amorphous Ga41Ge35Al13Zn11 oxide / ML-r2SCAN+rVV10 (remark: a learned potential made the glass) / elastic modulus: 95 GPa
amorphous Sn0.61Si0.15Zn0.13In0.11Ox / ML-r2SCAN+rVV10 (remark: a learned potential made the glass) / elastic modulus: 111 GPa
amorphous N58Si34C8 at 3.097 g/cm³ / ML-r2SCAN+rVV10 (remark: a learned potential made the glass) / elastic modulus: 286 GPa
amorphous Sb8Si9Se83 / ML-r2SCAN+rVV10 (remark: a learned potential made the glass) / elastic modulus: 13 GPa
amorphous Ba0.52Hf0.48Ox / ML-r2SCAN+rVV10 (remark: a learned potential made the glass) / elastic modulus: 63 GPa
amorphous Al71Y29 oxynitride with 12% N / ML-r2SCAN+rVV10 (remark: a learned potential made the glass) / elastic modulus: 136 GPa
amorphous Hf0.37Ta0.26Zr0.2Si0.17Ox / ML-r2SCAN+rVV10 (remark: a learned potential made the glass) / elastic modulus: 111 GPa
amorphous La42Al30Zr28 oxide / ML-r2SCAN+rVV10 (remark: a learned potential made the glass) / elastic modulus: 103 GPa
Ni–Ti–B glass (54 at.% Ni, 38 at.% Ti and 8 at.% B) / ML-r²SCAN (remark: a learned potential made the glass; the modulus is about 15% above a fully relaxed glass's) / elastic modulus: 124 GPa
amorphous In0.53Ga0.24Hf0.14Sn0.09Ox / ML-r2SCAN+rVV10 (remark: a learned potential made the glass) / elastic modulus: 117 GPa
amorphous silicon aluminum zirconium barium oxynitride (Si0.77Al0.12Zr0.07Ba0.04O0.815N0.723) / ML-r2SCAN+rVV10 (remark: a learned potential made the glass) / elastic modulus: 144 GPa
amorphous Si78Al17B5 oxide / ML-r2SCAN+rVV10 (remark: a learned potential made the glass) / elastic modulus: 69 GPa